crystal & symmetry & method & G-modulus [GPa] \\
\hline
NaH6SeO6Cl & P4/nmm & ML-r2SCAN+rVV10 & 13 \\